At the ML-r²SCAN level, hexagonal AgNbTcC₃ (P6₃mc) shows a predicted E_g of 0.00 eV. According to ML-r2SCAN+rVV10, rhombohedral ScSb₂Te₂ (R3̄m) has a predicted E_g of 0.00 eV. According to ML-r²SCAN, cubic Gd₂W₃O₁₂ (P2₁3) has a predicted E_g of 5.11 eV. At the ML-r2SCAN+rVV10 level, monoclinic NiCoTe₄ (P2/m) shows a predicted E_g of 0.00 eV.